Estimated by a model fitted to DFT

I4/m Ti4O5(101) on R-3m NaYS2(0001) by ML-predicted r2SCAN+rVV10 (remark: this method failed a lab check: work of separation) → work of separation W_sep 1 J/m2